Cs4Hg3F10 in I4/mmm | ML-r2SCAN+rVV10 | formation energy per atom -2.32 eV atom⁻¹